Formula & Theory & Remark & Rigid work of separation [J m-2] \\
\hline
largely disordered NiV on amorphous Al2O3 with 7 O/nm² between them & ML-DFT (r2SCAN) & a learned potential made the glass & 2.13 \\
crystalline AuAlN2 on amorphous Al2O3 & ML-DFT (r2SCAN) & a learned potential made the glass & 1.89 \\
Nb3Sb on a HfO2 substrate & ML-DFT (r2SCAN) & a learned potential made the glass & 1.19 \\
crystalline MoPd on a ZrO2 substrate & ML-DFT (r2SCAN) & a learned potential made the glass & 2.40 \\